{"formula": "HfMo(151) surface", "sg": "Cmmm", "xc": "ML-r²SCAN", "surface energy per unit area [J/m²]": 2.3}
{"formula": "Sc4Fe3In(010) surface", "sg": "Cmmm", "xc": "ML-r²SCAN", "surface energy per unit area [J/m²]": 1.3}
{"formula": "Nb4Mo11B20(123) surface", "sg": "Immm", "xc": "ML-GGA-PBEsol", "surface energy per unit area [J/m²]": 2.4}
{"formula": "Nb4MgW4(001) surface", "sg": "I4/m", "xc": "ML-r²SCAN", "surface energy per unit area [J/m²]": 2.3}
{"formula": "Ga5BeSbAs3(100) surface", "sg": "Cm", "xc": "ML-r²SCAN", "surface energy per unit area [J/m²]": 0.6}
{"formula": "InMo4C4(10-12) surface", "sg": "P63/mmc", "xc": "ML-r²SCAN", "surface energy per unit area [J/m²]": 2.2}
{"formula": "Y3Pd4Al7(001) surface", "sg": "C2/m", "xc": "ML-r²SCAN", "surface energy per unit area [J/m²]": 1.4}
{"formula": "HfMnP2N6(102) surface", "sg": "C2221", "xc": "ML-r²SCAN", "surface energy per unit area [J/m²]": 1.5}